Au4 In1 La5 (P4/mmm), (201)-oriented surface by an ML model of the study of adsorption in HSE06 (starting from r²SCAN's structures) => CO adsorption energy (HSE06) -1.3 eV
Hf3Al (P-6m2), (11-20) surface by ML-r2SCAN => energy of adsorption of H₂O (r²SCAN meta-GGA) -1.1 eV
Sc4 Se1 Te2 (R-3m), (10-17)-oriented surface by ML-RPBE => Ead of H using RPBE -0.9 eV
Cr3 Li1 O1 (Pm-3m), (100)-oriented surface by ML-r2SCAN => DFT-r2SCAN adsorption energy of atomic fluorine -2.0 eV
Mn2Cr(SiO3)3 (C2/c), (010) surface by ML-r2SCAN => DFT-r2SCAN adsorption energy of atomic nitrogen 0.6 eV
C3 Ca1 Y4 (P6₃/mmc), (0001)-oriented surface by ML-RPBE => Ead of H using RPBE -1.0 eV
SbMnTe3 (P-31m), (0001) surface by an ML model of the study of adsorption in HSE06+D4 (starting from r²SCAN+rVV10's structures) => HSE06-D4 adsorption energy of CO -0.1 eV
Be1 C2 Zr1 (P4/mmm), (110)-oriented surface by an ML model of the study of adsorption in HSE06+D4 (starting from r²SCAN's structures) => HSE06-D4 adsorption energy of H₂O -0.8 eV
Y3AlO6 (Cmc21), (100) surface by an ML model of the study of adsorption in HSE06+D4 (starting from r²SCAN's structures) => HSE06-D4 Ead of F -0.5 eV
Ca2BeZn3Sb4 (P-3m1), (0001) surface by an ML model of the study of adsorption in HSE06 (starting from r²SCAN's structures) => CO adsorption energy (HSE06) -0.5 eV
Ag2 Mg1 S4 Si1 (Pc), (010)-oriented surface by ML-RPBE => Ead of H using RPBE 1.5 eV
InGa3N4 (F-43m), (100) surface by ML-RPBE => ΔE_ads(CO) at the RPBE level -1.1 eV
Sc9 Si5 Y4 (R-3m), (0001)-oriented surface by ML-RPBE => Ead of C using RPBE 1.3 eV
Y10In2GeRh9 (Cmmm), (010) surface by ML-RPBE => ΔE_ads(OOH) at the RPBE level 2.1 eV
Ca1 Ga2 Mg1 (I-42d), (101)-oriented surface by ML-r2SCAN => energy of adsorption of OH (r²SCAN meta-GGA) -2.0 eV
Fe1 Sn2 Ti1 (P6/mmm), (0001)-oriented surface by ML-RPBE => Ead of H using RPBE -0.6 eV
La1 Rh2 Zn2 (P4/nmm), (100)-oriented surface by ML-RPBE => ΔE_ads(CO) at the RPBE level -1.9 eV
ZrMnO4 (P21/c), (11-1) surface by ML-r2SCAN => DFT-r2SCAN adsorption energy of atomic hydrogen -2.1 eV
Dy4 Ga1 Se3 (I4/mmm), (100)-oriented surface by ML-RPBE => Ead of H using RPBE 0.0 eV
As1 Ca5 Ni6 P3 (C2/c), (11-1)-oriented surface by ML-RPBE => ΔE_ads(OH) at the RPBE level -1.5 eV
Ag4 Ge1 (I4/m), (210)-oriented surface by ML-RPBE => ΔE_ads(OH) at the RPBE level 0.4 eV
Cr1 Nb1 Y1 (Amm2), (100)-oriented surface by an ML model of the study of adsorption in HSE06 (starting from r²SCAN's structures) => HSE06-calculated hydrogen adsorption energy ΔE_H -1.0 eV
Cu1 Mg1 Se3 Y1 (P2₁/m), (100)-oriented surface by an ML model of the study of adsorption in HSE06+D4 (starting from r²SCAN+rVV10's structures) => HSE06-D4 Ead of S 0.2 eV
Pt2 Ru3 (P-3m1), (0001)-oriented surface by an ML model of the study of adsorption in HSE06 (starting from r²SCAN's structures) => CO adsorption energy (HSE06) -1.2 eV
Ge2 Na2 Th1 (P4/nmm), (112)-oriented surface by an ML model of the study of adsorption in HSE06+D4 (starting from r²SCAN+rVV10's structures) => HSE06-D4 adsorption energy of CO -1.2 eV
Y3Fe (Cmcm), (111) surface by an ML model of the study of adsorption in HSE06+D4 (starting from r²SCAN+rVV10's structures) => HSE06-D4 Ead of H -1.2 eV
Li2SiSe3 (Imm2), (100) surface by an ML model of the study of adsorption in HSE06+D4 (starting from r²SCAN's structures) => HSE06-D4 Ead of O 1.1 eV
Ni2 O7 V2 (C2), (001)-oriented surface by an ML model of the study of adsorption in HSE06 (starting from r²SCAN's structures) => HSE06-calculated oxygen adsorption energy ΔE_O 3.7 eV
Ni1 Sn4 (P3₁21), (01-12)-oriented surface by an ML model of the study of adsorption in HSE06+D4 (starting from r²SCAN's structures) => HSE06-D4 Ead of O 0.7 eV
Ba3 Hg1 Pd8 (R3m), (11-23)-oriented surface by ML-RPBE => Ead of H using RPBE -0.6 eV
Au4 Ca1 Sc9 Si1 Tc3 (P2/m), (11-2)-oriented surface by ML-RPBE => Ead of N using RPBE -1.9 eV
Pb12 Y1 (I4/mmm), (001)-oriented surface by ML-RPBE => Ead of N using RPBE 1.0 eV